| compound | symmetry | theory | remark | top zone-centre optical mode [cm-1] |
|---|---|---|---|---|
| SrYAgS3 | Pnma, no. 62 | ML-r2SCAN | without LO-TO splitting | 299 |
| K2SnO3 | Pnma | ML-r2SCAN+rVV10 | without LO-TO splitting | 708 |
| CuCr(SeO4)2 | C2/m | ML-r2SCAN+U | without LO-TO splitting | 917 |
| Fr3RhF6 | Fm-3m, no. 225 | ML-r2SCAN | without LO-TO splitting | 542 |
| BaGeSe3 | Cmce | ML-r2SCAN+rVV10 | without LO-TO splitting | 321 |
| Na2La2B2TeO10 | P-4 | ML-r2SCAN | without LO-TO splitting | 1318 |
| L21 MgNi2Sn | - | ML-r2SCAN | without LO-TO splitting | 268 |
| Y2CrO6 | Pc, no. 7 | ML-r2SCAN | without LO-TO splitting | 944 |
| AsCrSe3 | P21/m, no. 11 | ML-r2SCAN+rVV10 | without LO-TO splitting | 297 |
| Na2NbSbO6 | R-3, no. 148 | ML-PBEsol+U | without LO-TO splitting | 845 |
| NaAu(IO3)4 | P21/c, no. 14 | ML-r2SCAN | without LO-TO splitting | 833 |
| PbSiAs2 | P2/m, no. 10 | ML-r2SCAN | without LO-TO splitting | 417 |
| CsSrSbO3 | P3, no. 143 | ML-r2SCAN | without LO-TO splitting | 699 |
| Bi4Ti9O18 | Pmmm | ML-r2SCAN | without LO-TO splitting | 805 |
| Dy2MgSiO6 | P21/c, no. 14 | ML-r2SCAN | without LO-TO splitting | 754 |
| BaLi3NbNi3Se8 | C2/m, no. 12 | ML-HSEsol | without LO-TO splitting | 364 |
| HfMnO4 | Cmcm, no. 63 | ML-r2SCAN | without LO-TO splitting | 819 |
| CSeO3·H2O | P21/c, no. 14 | ML-r2SCAN+rVV10 | without LO-TO splitting | 3477 |
| Ta6CoSb | Pm-3, no. 200 | ML-r2SCAN | without LO-TO splitting | 240 |
| P2TeS6 | P3m1 | ML-r2SCAN+rVV10 | without LO-TO splitting | 604 |
| CuCd4O5 | P21/c | ML-r2SCAN+U | without LO-TO splitting | 511 |
| MgZnSeS | R3m, no. 160 | ML-r2SCAN+rVV10 | without LO-TO splitting | 344 |
| GeW2O6 | C2/c | ML-r2SCAN | without LO-TO splitting | 879 |
| ZrF5 | Cmcm, no. 63 | ML-r2SCAN+rVV10 | without LO-TO splitting | 729 |